Estimated by a model fitted to DFT

Within surrogate r2SCAN+rVV10, YPt2(100) (Fd-3m) on Mg(0001) (P63/mmc) is found to have a work of separation (WoS) of 2.47 J m-2.
Within surrogate r2SCAN+rVV10, LaSb(100) (Fm-3m) on Ti5Al2C3(0001) (R-3m) is found to have a work of separation (WoS) of 2.3 J m-2.